ML estimates for real and hypothetical materials

According to ML-r²SCAN+rVV10 with HSE06 band edges, RuAl(110) on Bi2O3(010) (bismite structure) has an electron barrier of 1.15 eV.
According to ML-r²SCAN+rVV10 with HSE06 band edges, Zn(0001) on SnO2(101) (rutile structure) has an electron barrier of -0.25 eV.
At the ML-r²SCAN+rVV10 with HSE06 band edges level, Cd(0001) on Zr-terminated orthorhombic perovskite-type SrZrO3(101) shows an electron barrier of 1.85 eV.
According to ML-r²SCAN+rVV10 with HSE06 band edges, Ni(111) on CaF2(110) (fluorite structure) has an electron barrier of 4.37 eV.
According to ML-r²SCAN+rVV10 with HSE06 band edges, Fe(110) on BN(0001) (layered boron nitride structure) has an electron barrier of 2.75 eV.
At the ML-r²SCAN+rVV10 with HSE06 band edges level, Ta(110) on Ga2O3(100) (β-gallia structure) shows an electron barrier of 0.18 eV.
At the ML-r²SCAN+rVV10 with HSE06 band edges level, Ce(111) on orthorhombic perovskite-type LaInO3(001) shows an electron barrier of 0.67 eV.
According to ML-r²SCAN+rVV10 with HSE06 band edges, K(110) on Sr-terminated orthorhombic perovskite-type SrSnO3(010) has an electron barrier of 0.01 eV.
At the ML-r²SCAN+rVV10 with HSE06 band edges level, Sr(111) on fluorite-type BaF2(110) shows an electron barrier of 1.38 eV.
At the ML-r²SCAN+rVV10 with HSE06 band edges level, Ir(111) on rock salt-type KBr(110) shows an electron barrier of 2.78 eV.
At the ML-r²SCAN+rVV10 with HSE06 band edges level, Rh(111) on Ti-terminated orthorhombic perovskite-type CaTiO3(010) shows an electron barrier of 0.82 eV.
At the ML-r²SCAN+rVV10 with HSE06 band edges level, Os(0001) on AlF3(01−12) (rhombohedral trifluoride structure) shows an electron barrier of 2.42 eV.
At the ML-r²SCAN+rVV10 with HSE06 band edges level, Rh(111) on ZrO2(101) (tetragonal zirconia type) shows an electron barrier of 2.28 eV.
At the ML-r²SCAN+rVV10 with HSE06 band edges level, Pb(111) on olivine-type BeAl2O4(101) shows an electron barrier of 4.52 eV.
At the ML-r²SCAN+rVV10 with HSE06 band edges level, Al(001) on berlinite-type AlPO4(10−12) shows an electron barrier of 2.32 eV.
According to ML-r²SCAN+rVV10 with HSE06 band edges, Pd(001) on SrHfO3(001) (orthorhombic perovskite structure) has an electron barrier of 2.69 eV.
According to ML-r²SCAN+rVV10 with HSE06 band edges, CuAu(101) on scheelite-type SrMoO4(112) has an electron barrier of 1.38 eV.
According to ML-r²SCAN+rVV10 with HSE06 band edges, Cu(111) on In2O3(11−20) (corundum structure) has an electron barrier of -0.39 eV.
At the ML-r²SCAN+rVV10 with HSE06 band edges level, Nb(110) on B-type pentoxide-type Ta2O5(100) shows an electron barrier of 0.85 eV.
At the ML-r²SCAN+rVV10 with HSE06 band edges level, Fe(110) on orthorhombic perovskite-type YAlO3(100) shows an electron barrier of 3.04 eV.
At the ML-r²SCAN+rVV10 with HSE06 band edges level, V(110) on In2O3(01−12) (corundum type) shows an electron barrier of -0.67 eV.
According to ML-r²SCAN+rVV10 with HSE06 band edges, Os(0001) on orthorhombic perovskite-type NaTaO3(010) has an electron barrier of 0.67 eV.
At the ML-r²SCAN+rVV10 with HSE06 band edges level, Hf(0001) on MgTiO3(10−14) (ilmenite structure) shows an electron barrier of 0.71 eV.
According to ML-r²SCAN+rVV10 with HSE06 band edges, Cu3Au(111) on Sr-terminated orthorhombic perovskite-type SrSnO3(010) has an electron barrier of 0.77 eV.